Estimates, from a fitted model

# ML-estimated thermal conductivity [W/(m K)]; ML-estimated enthalpy of formation [eV/atom]; ML-estimated shear modulus [GPa]
Cd0.93Be0.07Se (cadmium beryllium selenide), 3.21 -0.71 16.7
Co2Ge3, 11.1 -0.16 71
CrSiRh3, 5.2 -0.52 92
Dy5Ge0.4Sb2.6, 2.80 -1.1 39.7
Sn2Cu16Sc2MgS16, 0.98 -0.65 28.9
Y4Si3O12, 4.83 -3.7 64
Ia-3d Tm3Ga5O12, 7.0 -2.9 90
Ag12Sb4Se13, 0.248 -0.19 6.6
TiCoP (titanium cobalt phosphide), 11.1 -1.1 123
Ga3YS4, 3.82 -1.4 22.6
HgAgBr2 (mercury silver bromide), 0.359 -0.48 6.6
Rb2TiO3 (rubidium metatitanate), 1.51 -2.7 20.6
Tl3SiP7, 1.41 -0.10 22.0
Ho1.97Ni0.03O3 (holmium nickel oxide), 7.5 -3.9 67
P4Si3Pt, 10.3 -0.45 69
SrV6O16 (strontium vanadium oxide), 1.88 -2.5 33.5
CuCr1.76Sn0.24Se4 (copper chromium tin selenide), 1.48 -0.61 27.6
ordered Mg2Si0.25Sn0.75, 3.84 -0.26 36.6
Cd0.96Zn0.04In4As4Te, 3.78 -0.30 24.3
Rh0.34Ir0.66Te1.8 (rhodium iridium telluride), 9.3 -0.36 41.9
Ga2Ru2O7 (gallium ruthenium oxide), 6.7 -1.6 88
Ni8Y2Dy2La6O23, 2.19 -2.8 69
Zr0.59Ti0.41CoSb (zirconium titanium cobalt antimonide) (F-43m), 11.9 -0.72 79
Cmcm CsNd0.6Pr0.4CdO3, 1.19 -2.4 33.0
Cu0.75Ag0.18Rb0.02InTe2, 1.67 -0.33 17.6
CrAsTe3, 1.39 -0.22 18.9
K3GaP2, 1.65 -0.57 10.6
C2/c KLu0.2La0.8W2O8, 2.55 -2.7 34.3
Zr0.9Nb0.1N (zirconium niobium nitride), 38.6 -1.9 159
MnSi2 (manganese disilicide), 10.3 -0.28 119
Ba4Mg2SnS8 (barium magnesium tin sulfide), 0.82 -1.9 25.0
ordered P2Si0.5Sn0.5Zn, 11.5 -0.33 47.4